# Values estimated by a neural network for known or invented materials (not first-principles results)

When tetragonal Hf5Rh4Pd in P4/mmm, #123 is calculated with ML-r²SCAN, the plasma energy ħω_p is 5.63 eV. When monoclinic CoInNbO3 in P2_1/m, #11 is calculated with ML-r²SCAN, the plasma energy ħω_p is 1.66 eV.